A fitted model's guesses for materials that may not exist (not simulated directly):

Rb2GeBr2F4 in I4/mmm, Ge-site vacancy (V(Ge))
functional: ML-DD-RSH-CAM
remark: further charges may be stable
transition level above valence band (+1/0): 2.57 eV

crystalline Nb3HfC4 on amorphous ZrO2
functional: ML-r²SCAN
remark: a learned potential made the glass; this method failed a lab check
effective work function: 4.00 eV